Estimates, from a fitted model

For each compound: ML-estimated work function [eV]; ML-estimated formation enthalpy per atom [eV/atom]; ML-estimated thermal conductivity [W/(m K)]; ML-estimated mean atomic volume [Å³ per atom]; ML-estimated fusion temperature [K]
Os2CsAs2: 1.42, -0.23, 6.9, 23.6, 1636
ReNaRb2F6: 3.74, -2.7, 1.3, 16.13, 976
ZrI3BrCl6O: 5.54, -1.0, 0.66, 31.0, 434
HoSe3S: 4.92, -1.2, 1.3, 24.3, 1083
C0.5Ta0.5Fe2: 4.17, -0.18, 10, 11.29, 1896
La0.3Sr0.7B6: 2.53, -0.45, 24, 10.36, 2775
CuSb(PSe3)2: 5.22, -0.19, 1.5, 24.5, 738
Zn1.44Sn0.56N2: 4.72, -0.13, 23, 12.51, 1574
CuSi2: 4.90, 0.00, 30, 15.55, 1058